## Sn2Al3B4 (space group P-3m1, trigonal)
ML-r²SCAN+rVV10 results
total density of states (TDOS) at EF: 0.216 per eV per atom